Properties predicted by machine learning for real and hypothetical materials (not calculations):

amorphous GeSeS (atomic ratio Ge:Se:S = 12:80:8) | ML-r²SCAN+D3 (remark: a learned potential made the glass) | predicted band gap E$_{g}$ excluding band-tail states 1.74 eV
amorphous GeSbTeS (atomic ratio Ge:Sb:Te:S = 14:17:63:6) | ML-HSE (remark: a learned potential made the glass) | predicted band gap E$_{g}$ excluding band-tail states 1.28 eV
amorphous As51Ta39Al10 oxynitride with 24% N | ML-HSE (remark: a learned potential made the glass) | predicted band gap including tail states 3.35 eV
amorphous GeAsTeSe (atomic ratio Ge:As:Te:Se = 20:17:13:50) | ML-r²SCAN+D3 (remark: a learned potential made the glass) | predicted band gap E$_{g}$ excluding band-tail states 1.51 eV
amorphous Mg51As49 oxide | ML-r²SCAN (remark: a learned potential made the glass) | predicted band gap including tail states 3.49 eV
amorphous Si–Sc–Mg–La–O–N (25.5 at.% Si, 8 at.% Sc, 3 at.% Mg, 1.5 at.% La, 48.9 at.% O and 13 at.% N) | ML-r²SCAN (remark: a learned potential made the glass) | predicted band gap including tail states 3.38 eV
amorphous Si52Al38Mg10 oxide | ML-r²SCAN (remark: a learned potential made the glass) | predicted band gap including tail states 4.49 eV
amorphous GaGeTeSe (atomic ratio Ga:Ge:Te:Se = 13:46:19:22) | ML-HSE (remark: a learned potential made the glass) | predicted band gap E$_{g}$ excluding band-tail states 1.56 eV
amorphous Si63Mg26Ti11 oxide | ML-r²SCAN (remark: a learned potential made the glass) | predicted band gap including tail states 3.17 eV
amorphous Y–Si–Sc–Sr–O–N (18.2 at.% Y, 12.7 at.% Si, 8.9 at.% Sc, 2.5 at.% Sr, 35.7 at.% O and 21.9 at.% N) | ML-r²SCAN (remark: a learned potential made the glass) | predicted band gap including tail states 3.05 eV
amorphous GeAsSbTeS (atomic ratio Ge:As:Sb:Te:S = 8:28:16:30:18) | ML-r²SCAN+D3 (remark: a learned potential made the glass) | predicted band gap E$_{g}$ excluding band-tail states 1.23 eV
amorphous As82La18 oxynitride with 19% N | ML-r²SCAN (remark: a learned potential made the glass) | predicted band gap including tail states 2.75 eV
amorphous Si74Y18Au8 oxide | ML-r²SCAN (remark: a learned potential made the glass) | predicted band gap including tail states 3.97 eV
amorphous GeSbSe (atomic ratio Ge:Sb:Se = 25:23:52) | ML-r²SCAN+D3 (remark: a learned potential made the glass) | predicted band gap E$_{g}$ excluding band-tail states 1.37 eV
amorphous GeSiTeSe (atomic ratio Ge:Si:Te:Se = 40:16:39:5) | ML-HSE (remark: a learned potential made the glass) | predicted band gap E$_{g}$ excluding band-tail states 1.42 eV
amorphous Sb55Ti36La9 oxynitride with 26% N | ML-r²SCAN (remark: a learned potential made the glass) | predicted band gap including tail states 2.08 eV
amorphous Li68Si32 oxynitride with 11% N | ML-HSE (remark: a learned potential made the glass) | predicted band gap including tail states 4.48 eV
amorphous S94Al6 oxide | ML-HSE (remark: a learned potential made the glass) | predicted band gap including tail states 5.38 eV
amorphous Si–Al–O (27.9 at.% Si, 6.5 at.% Al and 65.6 at.% O) | ML-r²SCAN (remark: a learned potential made the glass) | predicted band gap including tail states 5.01 eV
amorphous Al–La–Si–O (27 at.% Al, 11.1 at.% La, 1.6 at.% Si and 60.3 at.% O) | ML-r²SCAN (remark: a learned potential made the glass) | predicted band gap including tail states 4.16 eV
amorphous Ti57Ge43 oxynitride with 29% N | ML-HSE (remark: a learned potential made the glass) | predicted band gap including tail states 3.06 eV
amorphous Sr39Al34Ta27 oxide | ML-HSE (remark: a learned potential made the glass) | predicted band gap including tail states 5.14 eV
amorphous Si–Y–La–O (27.3 at.% Si, 5.2 at.% Y, 2.1 at.% La and 65.5 at.% O) | ML-r²SCAN (remark: a learned potential made the glass) | predicted band gap including tail states 4.68 eV
amorphous Ge17Ga14Se65Te4 | ML-r²SCAN+D3 (remark: a learned potential made the glass) | predicted band gap E$_{g}$ excluding band-tail states 1.55 eV
amorphous GeAsSbSe (atomic ratio Ge:As:Sb:Se = 7:10:15:68) | ML-HSE (remark: a learned potential made the glass) | predicted band gap E$_{g}$ excluding band-tail states 1.98 eV
amorphous GeSiSe (atomic ratio Ge:Si:Se = 15:13:72) | ML-r²SCAN+D3 (remark: a learned potential made the glass) | predicted band gap E$_{g}$ excluding band-tail states 1.88 eV
amorphous Ga–Ta–Y–O–N (26.6 at.% Ga, 8.7 at.% Ta, 4.4 at.% Y, 44 at.% O and 16.3 at.% N) | ML-r²SCAN (remark: a learned potential made the glass) | predicted band gap including tail states 2.86 eV
amorphous GeSeS (atomic ratio Ge:Se:S = 23:56:21) | ML-r²SCAN+D3 (remark: a learned potential made the glass) | predicted band gap E$_{g}$ excluding band-tail states 1.93 eV
amorphous GaAlSbS (atomic ratio Ga:Al:Sb:S = 23:11:37:29) | ML-HSE (remark: a learned potential made the glass) | predicted band gap E$_{g}$ excluding band-tail states 1.77 eV
amorphous GeSiSeS (atomic ratio Ge:Si:Se:S = 42:23:19:16) | ML-r²SCAN+D3 (remark: a learned potential made the glass) | predicted band gap E$_{g}$ excluding band-tail states 1.44 eV
amorphous Si22Sb9S57Se12 | ML-HSE (remark: a learned potential made the glass) | predicted band gap E$_{g}$ excluding band-tail states 3.04 eV
amorphous Si–Ta–Y–O (17.7 at.% Si, 10.9 at.% Ta, 3.5 at.% Y and 67.9 at.% O) | ML-r²SCAN (remark: a learned potential made the glass) | predicted band gap including tail states 4.00 eV